Crystal & Method & Remark & Result \\
\hline
RbDyS2(10-14) on La2TiO5(001), lattice match 2 & ML-r2SCAN+rVV10 with HSE06 band edges & 4f levels left out & VBO (RbDyS2 relative to La2TiO5) 1.63 eV \\
BeSiN2(010) on rhombohedral Al2O3(01-12), lattice match 2 & ML-r2SCAN+rVV10 with HSE06 band edges & - & VBO (BeSiN2 relative to Al2O3) 1.51 eV \\
F-43m GaP(100) on P63/mmc MoSe2(0001) & ML-r2SCAN+rVV10 with HSE06 band edges & - & VBO (GaP relative to MoSe2) 0.51 eV \\
MgGeP2(110) on YF3(101) & ML-r2SCAN+rVV10 with HSE06 band edges & - & VBO (MgGeP2 relative to YF3) 6.02 eV \\
rhombohedral Ga2O3(0001) on tetragonal HfO2(101), lattice match 3 & ML-r2SCAN+rVV10 with HSE06 band edges & - & VBO (Ga2O3 relative to HfO2) 0.40 eV \\
NdN(100) on ZrSe3(001) & ML-r2SCAN+rVV10 with HSE06 band edges & 4f levels left out & VBO (NdN relative to ZrSe3) 0.38 eV \\
R-3m KDyS2(10-14) on Pbca HfO2(010) & ML-r2SCAN+rVV10 with HSE06 band edges & 4f levels left out & VBO (KDyS2 relative to HfO2) 2.25 eV \\
Fm-3m PrN(100) on P4/nmm WO3(001) & ML-r2SCAN+rVV10 with HSE06 band edges & 4f levels left out & VBO (PrN relative to WO3) 1.91 eV \\
P42/mnm MgF2(110) on Pn-3m Cu2O(111) & ML-r2SCAN+rVV10 with HSE06 band edges & - & VBO (MgF2 relative to Cu2O) -5.50 eV \\
CaAgAs(10-10) on PtS(112) & ML-r2SCAN+rVV10 with HSE06 band edges & - & VBO (CaAgAs relative to PtS) 1.00 eV \\
ScNiSb(110) on PbSe(110) & ML-r2SCAN+rVV10 with HSE06 band edges & - & VBO (ScNiSb relative to PbSe) 0.81 eV \\
F-43m ZnSe(100) on P63/mmc Al5C3N(0001) & ML-r2SCAN+rVV10 with HSE06 band edges & - & VBO (ZnSe relative to Al5C3N) 0.04 eV \\